- amorphous Al57Hf24Si19 oxide: ML-r²SCAN with HSE06's shift (remark: a learned potential made the glass; this method failed a lab check) estimated optical band gap E_g from the Tauc plot 6.02 eV
- Zn₄OS₃ (space group P4̄3m, #215), V(Zn)× defect, zinc chemical potential at its upper limit: ML-DFT (r2SCAN) E_f 3.98 eV